Neither calculated nor measured, every value below is a machine-learned model's estimate of what the named method would find. Some random noise has been added.

With the ML-predicted hybrid DFT (HSE06) functional, the binding energy (positive if they attract) (between neutral defects) for a complex of C substituting for O and the Cl interstitial in A-La2O3 works out to 1.6 eV.
In ML-predicted r²SCAN+rVV10, the relaxed adhesion energy (work per area to split the interface, minimized over which surface keeps the impurity) associated with a layer of Nb(110) on a substrate of Ti2N(111) (anti-rutile type) with an amount of fluorine equivalent to 0.94 ML sandwiched between them (remark: this method has passed no lab check, and failed one on pairs that react) is 1.3 J m⁻².
For reference, the ML-predicted DFT (r2SCAN) interfacial work of separation for the CuAu(101)/Cu2O(111) (cuprite type) interface after the addition of 1/4 ML of manganese (remark: not checked against measurements) is about 1.8 J m⁻².
We consider a single hydrogen interstitial at the SiGe(100) face beneath a layer of V (remark: an idealized interface), for which the ML-predicted DFT (r2SCAN) segregation energy is -1.70 eV.
The interfacial work of separation (both surfaces relaxed, impurity retained by the one that binds it more strongly) obtained with ML-predicted r²SCAN+rVV10 for the interface between Bi(0001) and GaN(10-10) (wurtzite type) containing sulfur at 6.1 atoms per nm² (remark: this method failed its lab check) is 0.71 J m⁻².
